In3Fe2O7 in I4/mmm was studied in ML-r2SCAN+U, where its size of the spin polarisation at Fermi level equals 2.6 %.

Within ML-r2SCAN+rVV10 shifted to the HSE06 gap, C4H14Cl2N2O in #15 is found to have a birefringence at 589 nm of 0.029.

Cr9SiTh2 in #156 was studied in ML-r²SCAN, where its magnetisation equals 0.013 T.

Ba3Mg2O9Ru in #160 was studied in ML-r2SCAN shifted to the HSE06 gap, where its onset of direct absorption at 10 per μm equals 1.53 eV.

Within ML-r2SCAN+rVV10, Ge2SiY4 in #63 is found to have an elastic constant (C44) of 42.3 GPa.

RbKNaSb in P-3m1 (at 300 K) was studied in ML-r2SCAN+rVV10, where its median speed (heat carriers) equals 1.64 km/s.

Within ML-r²SCAN, Al2Ba4FeMg3 in #123 is found to have a Young's modulus of 34.1 GPa.

Within ML-r²SCAN, AuIn2S in #166 is found to have an interband ε2 (1.5 eV) of 26.6.

Within ML-r2SCAN+U, CsRb2MnO4 in C2/m is found to have a largest atomic moment of 1.56 μB.

Within ML-r2SCAN shifted to the HSE06 gap, Ag4S4Si in #5 is found to have a predicted onset above band gap of 0.633 eV.

LaMnRu in #74 was studied in ML-r²SCAN, where its lowest plasmon equals 10.9 eV.

F4Li2Mn in #91 was studied in ML-r2SCAN+U, where its electron density of states mass equals 0.58 m_e.

InP/GaAs0.6875Sb0.3125 on Ge(001) was studied in ML-HSE06 + spin-orbit coupling, where its predicted second layer's gap equals 0.89 eV.

Within ML-r²SCAN, AgCaLaS3 in #63 is found to have a r2SCAN gap without the coupling of 2.22 eV.

Within ML-r²SCAN, Ti3Se2O in C2/m is found to have a hydrostatic bulk modulus of 103 GPa.

Within ML-r²SCAN, Se2SnV in #194 is found to have a longitudinal sound speed of 3.90 km/s.

Bi4Cl2O6Ra in #139 was studied in ML-r2SCAN+rVV10, where its elastic constant (C11) equals 139 GPa.

Within ML-r²SCAN, Zr2Pt6ZnB in C2/m is found to have a reflectance (650 nm) of 53.8 %.

Within ML-r²SCAN, Ag3As6O15VZn2 in #2 is found to have a strongest infrared line of 596 cm-1.

LaZr5InPd4Rh in P-3m1 was studied in ML-r²SCAN, where its hydrostatic bulk modulus equals 109 GPa.

Within ML-HSE06, Ga vacancy in AgBe2GaSe4 in Cm (remark: further charges may be stable) is found to have a transition level below conduction band (+1/0) of 1.76 eV.

Within ML-r2SCAN with HSE06 band edges, Mg at the Gd position (Mg_Gd) in Gd6MoO12 in #148 (under the most favorable growth conditions for the defect) (remark: further charges may be stable) is found to have a formation energy with Fermi level at valence band top (charge +2) of 0.30 eV.

Ga5In in Immm was studied in ML-r²SCAN, where its colour CIELAB (L*) equals 95.9.

Au2BaMgS5 in #141 was studied in ML-r2SCAN + spin-orbit coupling, where its valence spin splitting equals 0.00 meV.